At the ML model of the study of adsorption in HSE06 (starting from r2SCAN's structures) level, the (10-10) surface of Nb3S4 (space group P63/m) shows a CO adsorption energy (HSE06) of -2.37 eV. According to ML-RPBE, CaCoC₂(001) surface (space group Amm2) has an E_ads of CO (RPBE) of -1.28 eV. According to ML-RPBE, Pr₁₂Ni₆Sb(211) surface (space group Im3̄) has an E_ad of H using RPBE of -0.75 eV. According to ML-RPBE, the (10-10) surface of LaNi3Si2 (space group P63/mmc) has an E_ad of S using RPBE of -2.38 eV.